Estimates for ideal, clean interfaces

At the ML-estimated r²SCAN+rVV10 level, cubic MgAg(100) on orthorhombic NiSi(011) shows a work of separation per unit area of 2.4 J/m^2. At the ML-estimated r²SCAN+rVV10 level, cubic C(110) on orthorhombic Si<sub>2</sub>CN<sub>4</sub>(100) shows a work of separation per unit area of 2.4 J/m^2. At the ML-estimated r²SCAN+rVV10 level, orthorhombic Ru<sub>5</sub>Si<sub>3</sub>(100) on cubic HgF<sub>2</sub>(100) (remark: this method failed a lab check: work of separation) shows a work of separation per unit area of 2.7 J/m^2. At the ML-estimated r²SCAN+rVV10 level, cubic LaNi<sub>2</sub>(110) on tetragonal Ni<sub>3</sub>P(100) shows a work of separation per unit area of 3 J/m^2. At the ML-estimated r²SCAN+rVV10 level, hexagonal Zr<sub>5</sub>Si<sub>3</sub>(0001) on hexagonal WB<sub>2</sub>(0001) shows a work of separation per unit area of 4.7 J/m^2. At the ML-estimated r²SCAN+rVV10 level, cubic ScPt<sub>3</sub>(100) on tetragonal CuAl<sub>2</sub>(101) shows a work of separation per unit area of 4.4 J/m^2. According to ML-estimated r²SCAN+rVV10, orthorhombic BiTi<sub>8</sub>O<sub>7</sub>(010) on CaCu5-type YCo<sub>5</sub>(10-10) has a work of separation per unit area of 2.7 J/m^2. At the ML-estimated r²SCAN+rVV10 level, matlockite-type PbBrF(001) on tetragonal SnO<sub>2</sub>(100) shows a work of separation per unit area of 0.3 J/m^2.